Estimated by a model fitted to DFT

AlAs [F-43m], vanadium migration by the interstitial mechanism, zinc-blende, charge 0 by surrogate r2SCAN meta-GGA → migration barrier 1.48 eV
monoclinic zirconia [P2₁/c], diffusion of the I_O-V_O complex, q=-1 by ML-HSE06 hybrid DFT → migration barrier 3.1 eV
wurtzite ZnO [P63mc], Ga on O's site next to La on Zn's site by ML-estimated HSE06 hybrid DFT → pairing energy for n-type limit, EF = Ec (energy cost of separating the pair) 0.82 eV
zircon-type ZrSiO₄, vacancy–Nb defect pair (V_O–Nb_Si) by surrogate HSE06 hybrid DFT (remark: shallow levels aren't counted) → charge-state transition level (-3/-2) referenced to the VBM 6.21 eV
zinc-blende SiGe [F-43m], B on Ge's site next to Be on Ge's site, an ordered alloy by ML-HSE06 hybrid DFT → pairing energy for B_Ge⁻¹ + Be_Ge⁻² -> (B_Ge-Be_Ge)⁻³ (energy cost of separating the pair) -0.7 eV
rhombohedral lithium tantalate [R3c], N hopping between interstitial positions, q=+1 by estimated HSE06 hybrid DFT → migration barrier 1.5 eV
hexagonal lanthanum oxide [P-3m1], Co hopping between interstitial positions, q=+2 by estimated HSE06 hybrid DFT → migration barrier 0.92 eV
4H-SiC [P63mc], Ag on Si's site next to a vacancy of Si by surrogate HSE06 hybrid DFT → pairing energy for n-type limit, EF = Ec (energy cost of separating the pair) -1.86 eV
tetragonal tin monoxide [P4/nmm], diffusion of the C_O-V_O complex, q=0 by ML-r2SCAN meta-GGA → migration barrier 1.49 eV
wurtzite beryllium oxide, H–Na defect pair (Hᵢ–Na_Be) by ML-predicted HSE06 hybrid DFT → pairing energy for Na_Be⁻¹ + Hᵢ⁻¹ -> (Na_Be-Hᵢ)⁻² (energy cost of separating the pair) -0.4 eV
germanium, W–Si defect pair (W_Ge–Si_Ge) by ML-estimated HSE06 hybrid DFT → pairing energy for Si_Ge⁰ + W_Ge⁺² -> (Si_Ge-W_Ge)⁺² (energy cost of separating the pair) -0.13 eV
zircon-type hafnium silicate, Ta–Sc defect pair (Ta_Si–Sc_Hf) by estimated HSE06 hybrid DFT → pairing energy for Sc_Hf⁻¹ + Ta_Si⁻¹ -> (Sc_Hf-Ta_Si)⁻² (energy cost of separating the pair) -0.02 eV
α-quartz germanium dioxide [P3₁21], Nb hopping between interstitial positions, q=+2 by surrogate r2SCAN meta-GGA → migration barrier 0.93 eV
α-quartz silica [P3₂21], Sc hopping between interstitial positions, q=+1 by ML-estimated r2SCAN meta-GGA → migration barrier 0.33 eV
ordered Hf₀.₅Zr₀.₅O₂ [Pc], Fe–Re defect pair (Feᵢ–Re_Hf), ordered alloy structure by surrogate HSE06 hybrid DFT → pairing energy for Re_Hf⁺³ + Feᵢ⁺³ -> (Re_Hf-Feᵢ)⁺⁶ (energy cost of separating the pair) -1.03 eV
h-boron nitride, Fe–I defect pair (Feᵢ–I_N) by ML-estimated HSE06 hybrid DFT (remark: shallow levels aren't counted) → charge-state transition level (-1/0) referenced to the VBM 4.68 eV
zinc telluride, O–N defect pair (O_Te–N_Te) by ML-HSE06 hybrid DFT → pairing energy for p-type limit, EF = Ev (energy cost of separating the pair) 0.09 eV
monoclinic HfO2 [P21/c], La on Hf's site next to interstitial N by estimated HSE06 hybrid DFT → pairing energy for neutral pair from neutral constituents (energy cost of separating the pair) 2.55 eV
fluorite ceria, W–Ca defect pair (W_Ce–Ca_Ce) by surrogate HSE06 hybrid DFT → pairing energy for Ca_Ce⁰ + W_Ce⁺² -> (Ca_Ce-W_Ce)⁺² (energy cost of separating the pair) 0.52 eV
sinoite (disilicon dinitride oxide), H–Cr defect pair (Hᵢ–Crᵢ) by ML-HSE06 hybrid DFT → pairing energy for Crᵢ⁺¹ + Hᵢ⁻¹ -> (Crᵢ-Hᵢ)⁰ (energy cost of separating the pair) 2.09 eV
garnet YAG [Ia-3d], Co hopping between interstitial positions, q=+1 by ML-predicted r2SCAN meta-GGA → migration barrier 0.74 eV
rutile TiO2 [P42/mnm], Al on Ti's site next to Ni on Ti's site by ML-estimated HSE06 hybrid DFT → pairing energy for Al_Ti⁰ + Ni_Ti⁰ -> (Al_Ti-Ni_Ti)⁰ (energy cost of separating the pair) 0.4 eV
carbon [Fd-3m], Na–As defect pair (Naᵢ–As_C) by ML-estimated HSE06 hybrid DFT → pairing energy for EF = Ev + Eg/2 (energy cost of separating the pair) -1.29 eV
c-indium oxide, S–Mo defect pair (S_O–Mo_In) by ML-HSE06 hybrid DFT → pairing energy for Mo_In⁺¹ + S_O⁰ -> (Mo_In-S_O)⁺¹ (energy cost of separating the pair) 0.27 eV
rhombohedral lanthanum aluminate, N–Be defect pair (N_O–Be_Al) by ML-predicted HSE06 hybrid DFT → pairing energy for Be_Al⁻¹ + N_O⁻¹ -> (Be_Al-N_O)⁻² (energy cost of separating the pair) -0.26 eV
ZnS [F-43m], As migration by the vacancy mechanism, zinc-blende, on S's site, paired with a vacancy of S, charge +1 by ML-estimated HSE06 hybrid DFT → migration barrier 1.82 eV
sapphire (alumina), Sb–Be defect pair (Sb_Al–Be_Al) by ML-estimated HSE06 hybrid DFT (remark: shallow levels aren't counted) → charge-state transition level (-1/+1) referenced to the VBM 5.05 eV
gallium nitride, O–N defect pair (Oᵢ–Nᵢ) by estimated HSE06 hybrid DFT → pairing energy for neutral pair from neutral constituents (energy cost of separating the pair) 1.19 eV
IGZO [P2/m], Mg–La defect pair (Mg_In–La_Ga), ordered alloy structure by ML-HSE06 hybrid DFT → pairing energy for n-type limit, EF = Ec (energy cost of separating the pair) 0.14 eV
β-silicon nitride, Fe–Fe defect pair (Feᵢ–Fe_Si) by surrogate HSE06 hybrid DFT → pairing energy for EF = Ev + Eg/2 (energy cost of separating the pair) 1.53 eV
beta-Ga2O3 [C2/m], C on O's site next to interstitial Ni by ML-predicted HSE06 hybrid DFT (remark: shallow levels aren't counted) → charge-state transition level (+4/+6) referenced to the VBM 1.51 eV
silicon, F–Se defect pair (Fᵢ–Se_Si) by estimated HSE06 hybrid DFT → pairing energy for Se_Si⁰ + Fᵢ⁺¹ -> (Se_Si-Fᵢ)⁺¹ (energy cost of separating the pair) 1.49 eV